Estimates from a network trained on simulations for possibly hypothetical materials (not calculations).

Compound  Symmetry  System  Theory  Remark  Result
rhombohedral CsS2Y  R-3m  -  ML-r2SCAN and r2SCAN+rVV10  -  ionic contribution to the dielectric constant 7
Rb2O  Fm-3m  -  ML-r2SCAN  -  zero-point vibrational energy 24 meV per atom
monoclinic MnSeO3 (manganese selenite)  P21/c  -  ML-r2SCAN+U shifted to the HSE06 gap  -  index of refraction for c-polarized light (589 nm) 1.9
cubic AsPdS  P213  -  ML-r2SCAN  -  phonon free energy at 50 K 35 meV per atom
trigonal Ca2H3I(10-11) surface  P-3m1  from the bulk band edges  ML-HSE06  -  EA 1.7 eV
monoclinic As4Bi4PdTe4  P2/m  -  ML-r2SCAN+rVV10  -  DOS(EF) (with SOC) 0.31 per eV per atom
monoclinic Ge5Mn2Pr4  C2/m  -  ML-r2SCAN  -  heat of formation with spin-orbit effects included -0.8 eV atom⁻¹
rhombohedral CsS2Tb(0001) surface  R-3m  from the bulk band edges  ML-r2SCAN+rVV10  4f levels left out  EA -0.4 eV